* tetragonal SrY4Ag5 (P4/mmm, #123), (112) surface: ML-RPBE RPBE adsorption energy of CO -1.4 eV
* tetragonal SrRhSi3 (I4mm, #107): ML-r²SCAN plasma energy ħω_p 4.5 eV
* CoNbO3 (Pm-3m), (100) surface: ML-r²SCAN N adsorption energy (r2SCAN) 0.4 eV
* monoclinic K3Y2BiS6 (C2/m, #12): ML-r2SCAN+rVV10 hole effective mass mh* 1.8 mₑ
* orthorhombic YSi(001)/cubic Rh(100) junction: ML-r2SCAN+rVV10 (remark: this method failed a lab check) separation work 4.3 J m-2
* Ba2InReO6 (Fm-3m): ML-r²SCAN modulus of rigidity 68 GPa
* monoclinic Ra2YbRuO6 (P2_1/c, #14): ML-r²SCAN E_f -2.6 eV per atom
* monoclinic C12H8Ag2FeN8 (C2/c, #15): ML-r2SCAN+rVV10, quasi-harmonic to first order direction-averaged linear expansion coefficient αL(300 K) computed with the r2SCAN functional 14 ppm/°C